Machine-learning estimates, not calculations

P-421c Pd4Se(001) on Pa-3 SrN2O6(100) was studied in surrogate r2SCAN+rVV10 (remark: this method failed a lab check: work of separation), where its work per unit area to separate the interface into two free surfaces equals 0.59 J/m2.

Within surrogate r2SCAN+rVV10, Pm-3m NdZn(111) on Fm-3m PtIn2(111) is found to have a work per unit area to separate the interface into two free surfaces of 2.27 J/m2.

the C2/m NbAs2(10-1)/Fm-3m Pd(100) interface was studied in surrogate r2SCAN+rVV10, where its work per unit area to separate the interface into two free surfaces equals 3.12 J/m2.

Within surrogate r2SCAN+rVV10, the P63/mmc Sm(0001)/P63/mmc Ta2AlC(0001) interface is found to have a work per unit area to separate the interface into two free surfaces of 3.56 J/m2.